Estimates, from a fitted model

For each compound: ML-estimated Debye temperature θ_D [kelvin]; ML-estimated formation enthalpy [eV atom⁻¹]; ML-estimated fusion temperature [K]; ML-estimated elastic modulus [GPa]; ML-estimated highest phonon frequency [cm⁻¹]
Hf4.85Zr0.15P7Pd9 = 275, -1.0, 1640, 150, 354
barium nickel rhodium oxide (Ba3NiRhO6) = 293, -2.2, 1649, 115, 632
praseodymium niobium copper oxide (PrNb4Cu3O12) = 463, -2.5, 1568, 180, 802
vanadium niobium cobalt telluride (V0.94Nb0.06Co1.23Te3) = 197, -0.33, 1127, 61, 274
ScPt0.9S0.1Ge = 293, -1.1, 1757, 144, 318
NaCuVO4 = 429, -2.0, 1163, 91, 882
cerium iridium oxide (CeIr2O) = 226, -1.5, 2210, 164, 364
tantalum germanide (TaGe12) = 334, -0.02, 921, 126, 271
ScAl3Ni2Ag4F20 = 361, -2.9, 1019, 77, 676
intermetallic Nb0.9Hf0.1 = 243, -0.04, 2483, 87, 212
dysprosium zinc oxide (DyZn7O12) = 425, -1.6, 1479, 129, 736
KNaI2 = 142, -1.6, 840, 17.7, 134
tantalum molybdenum boride (Ta0.02Mo0.98B2) = 760, -0.42, 2658, 459, 883
aluminum vanadium cobalt silicide (Al4VCoSi2) = 521, -0.36, 1338, 186, 427
intermetallic Pd2Pb = 179, -0.32, 1152, 80, 181
Li2SiPt3 = 271, -0.72, 1474, 151, 488